Approximate values: calculated results with some random noise added.

Evaluating the binding energy for Fermi level at the host's own trapped hole's level (isolated defects minus complex) for a substitutional Y impurity at the Hf site adjacent to a substitutional Y impurity at the Hf site in polar orthorhombic hafnium oxide (Pca21) (remark: the host may rearrange around Y_Hf–Y_Hf(+2); the host may rearrange around Y_Hf(+1)) with approximate hybrid DFT (HSE06) gives 0.21 eV.
For reference, the approximate r2SCAN with HSE06 band edges p-type SBH for Hf5Sn3 on GaAs(001) (remark: this method failed its lab check) is 1.1 eV.
The approximate hybrid DFT (HSE06) result for the highest transition-state energy among solute hops of migration of the Cd_Ca–V_Ca pair in CaF2 (calcium fluoride) (Fm-3m, fluorite-type, 2- charge state) is 1.70 eV.
The approximate r2SCAN+rVV10 with HSE06 band edges number for the hole barrier from the bottom layer into the top layer of ZrS3 on GeH (remark: unreliable, as it has next to no gap; this method failed a lab check: barrier for holes) is about 1.45 eV.
With exchange and correlation described by approximate PBE0, the (1+/0) thermodynamic transition level above the valence band edge for a substitutional Si impurity at the Hf site adjacent to a substitutional Sc impurity at the Hf site in monoclinic hafnium oxide (P21/c) (remark: the host may rearrange around Sc_Hf–Si_Hf(+1)) is about 0.16 eV.
Going by approximate DFT (r2SCAN), the migration barrier for 3D percolation for migration of the Ru_Ti–V_Ti pair in TiC (titanium carbide) (Fm-3m, rock-salt) (remark: The search reached its limit of time before it had tried every likely hop, so a lower path is likelier than usual; The C atoms round a vacancy of Ti can bond to each other in many ways, of which a search meets only some) should be about 5.1 eV.
